Surrogate-model predictions

## HfB2(10-11) on top of MgSe2(110)
ML-estimated r2SCAN+rVV10 results
remark: this method failed a lab check: work of separation
interfacial work of separation: 2.08 J m-2

## LaCuO2(01-12) on top of OsP2(001)
ML-estimated r2SCAN+rVV10 results
interfacial work of separation: 1.35 J m-2

## Fe2B(001) on top of t-ZrO2(001)
ML-estimated r2SCAN+rVV10 results
remark: this method failed a lab check: work of separation
interfacial work of separation: 2.05 J m-2

## GeSe(100) on top of BaNiO3(11-20)
ML-estimated r2SCAN+rVV10 results
interfacial work of separation: 0.75 J m-2

## Nb5B6(010) on top of hexagonal GaN(10-10)
ML-estimated r2SCAN+rVV10 results
remark: this method failed a lab check: work of separation
interfacial work of separation: 3.01 J m-2

## Ti3InN(110) on top of CsAu(110)
ML-estimated r2SCAN+rVV10 results
remark: this method failed a lab check: work of separation
interfacial work of separation: 1.59 J m-2

## R-3m CuCrO2(11-20) on Fm-3m NaBr(100)
ML-estimated r2SCAN+rVV10 results
interfacial work of separation: 0.47 J m-2

## Sr3P4(010) on top of SnO2(101)
ML-estimated r2SCAN+rVV10 results
interfacial work of separation: 1.5 J m-2

## Mo2GaC(0001) on top of Cu2CdGeS4(110)
ML-estimated r2SCAN+rVV10 results
remark: this method failed a lab check: work of separation
interfacial work of separation: 2.75 J m-2

## WB2(0001) on top of Sr3BiN(100)
ML-estimated r2SCAN+rVV10 results
remark: this method failed a lab check: work of separation
interfacial work of separation: 1.9 J m-2

## LaCu2(0001) on top of AlP(110)
ML-estimated r2SCAN+rVV10 results
remark: this method failed a lab check: work of separation
interfacial work of separation: 1.77 J m-2

## Fd-3m SrPd2(100) on I41/amd YSi2(001)
ML-estimated r2SCAN+rVV10 results
interfacial work of separation: 3.15 J m-2

## Li(110) on top of CsS(101)
ML-estimated r2SCAN+rVV10 results
remark: this method failed a lab check: work of separation
interfacial work of separation: 1.62 J m-2

## YPt2(110) on top of Ag2BaSnSe4(001)
ML-estimated r2SCAN+rVV10 results
remark: this method failed a lab check: work of separation
interfacial work of separation: 1.37 J m-2

## InBO3(10-14) on top of monoclinic HfZrO4(001) [ferroelectric hafnia (100)]
ML-estimated r2SCAN+rVV10 results
interfacial work of separation: 1.38 J m-2

## NbRh3(100) on top of BaCu2O2(001)
ML-estimated r2SCAN+rVV10 results
remark: this method failed a lab check: work of separation
interfacial work of separation: 2.66 J m-2

## As2Te3(201) on top of ZnF2(100)
ML-estimated r2SCAN+rVV10 results
interfacial work of separation: 0.27 J m-2

## BaNb4O6(100) on top of Mo3Si(110)
ML-estimated r2SCAN+rVV10 results
interfacial work of separation: 3.48 J m-2

## V6C5(0001) on top of Ru4Si3(010)
ML-estimated r2SCAN+rVV10 results
interfacial work of separation: 4.77 J m-2

## interface between Os(0001) and KMgF3(110)
ML-estimated r2SCAN+rVV10 results
remark: this method failed a lab check: a work of adhesion's change between two substrates
interfacial work of separation: 0.56 J m-2

## V3Sb(110) on top of Ti3AlN(110)
ML-estimated r2SCAN+rVV10 results
interfacial work of separation: 5.38 J m-2

## YH2(110) on top of LiO(10-12)
ML-estimated r2SCAN+rVV10 results
remark: this method failed a lab check: work of separation
interfacial work of separation: 4.64 J m-2

## CaTi2O4(010) on top of MoP2(010)
ML-estimated r2SCAN+rVV10 results
interfacial work of separation: 1.85 J m-2

## P42/mnm RuO2(110) on Pm-3m MgPd(110)
ML-estimated r2SCAN+rVV10 results
interfacial work of separation: 2.48 J m-2

## V3Si(100) on top of Mo5Si3(110)
ML-estimated r2SCAN+rVV10 results
interfacial work of separation: 4.39 J m-2

## V3Ge(110) on top of SnO2(100)
ML-estimated r2SCAN+rVV10 results
remark: this method failed a lab check: work of separation
interfacial work of separation: 4.75 J m-2

## W2C(101) on top of NiCl2(0001)
ML-estimated r2SCAN+rVV10 results
remark: this method failed a lab check: work of separation
interfacial work of separation: 0.59 J m-2

## MoO3(100) on top of YScO3(100)
ML-estimated r2SCAN+rVV10 results
interfacial work of separation: 0.63 J m-2

## CoSi(100) on top of Pd2Ge(10-10)
ML-estimated r2SCAN+rVV10 results
interfacial work of separation: 3.06 J m-2

## KBr(100) on top of CdCl2(0001)
ML-estimated r2SCAN+rVV10 results
interfacial work of separation: 0.17 J m-2

## Pm-3m NbIr3(100) on Fd-3m Fe3O4(100)
ML-estimated r2SCAN+rVV10 results
interfacial work of separation: 3.47 J m-2

## BiTi8O7(010) on top of BaO(100)
ML-estimated r2SCAN+rVV10 results
remark: this method failed a lab check: work of separation
interfacial work of separation: 1.04 J m-2